Surrogate-model predictions

wurtzite AlN in P63mc, Nb on Al's site next to a vacancy of Al
functional: surrogate HSE
remark: shallow levels aren't counted
(+/2+) double donor level above the valence band: 0.59 eV

cubic diamond (carbon), Cu interstitial complexed with a substitutional Mg atom (Cuᵢ–Mg_C)
functional: ML-predicted HSE
remark: shallow levels aren't counted
(0/+) donor level above the valence band: 1.49 eV

3C-silicon carbide in F4̄3m, F interstitial complexed with Cd substituting for C (Fᵢ–Cd_C)
functional: ML-predicted HSE
remark: shallow levels aren't counted
(+/2+) double donor level above the valence band: 0.19 eV

alpha-alumina, C substituting for Al complexed with Be substituting for Al (C_Al–Be_Al)
functional: ML-predicted HSE
remark: shallow levels aren't counted
(0/+) donor level above the valence band: 1.28 eV

diamond cubic silicon in Fd3̄m, Ag–vacancy pair (V_Si–Ag_Si)
functional: ML-HSE
remark: shallow levels aren't counted
(-/0) acceptor level above the valence band: 0.41 eV

α-quartz silica, Na substituting for Si complexed with As substituting for O (Na_Si–As_O)
functional: surrogate HSE
remark: shallow levels aren't counted
(0/+) donor level above the valence band: 2.68 eV

rutile germanium dioxide in P4₂/mnm, Co interstitial complexed with the Co interstitial (Coᵢ–Coᵢ)
functional: ML-estimated HSE
remark: shallow levels aren't counted
(0/+) donor level above the valence band: 3.57 eV

bixbyite yttrium oxide, native O interstitial complexed with the Cl interstitial (Oᵢ–Clᵢ)
functional: ML-HSE
remark: shallow levels aren't counted
(2+/3+) triple donor level above the valence band: 0.3 eV